Predictions of a model fitted to DFT for possibly hypothetical materials (not calculations):

ML-r2SCAN meta-GGA run on cadmium pyroborate (P21/c), (101) facet finished: E − E_VBM of occupied surface states = 0.271 eV
ML-r2SCAN meta-GGA run on ScGa(BO3)2 (R-3), (01-12) facet finished: E − E_VBM of occupied surface states = 0.63 eV
ML-r2SCAN meta-GGA run on SrHf(BS3)2 (R-3), (10-14) facet finished: E − E_VBM of occupied surface states = 0.363 eV
ML-r2SCAN+rVV10 run on Fr2NaBr3 (Pnma), (012) facet finished: E − E_VBM of occupied surface states = 0.253 eV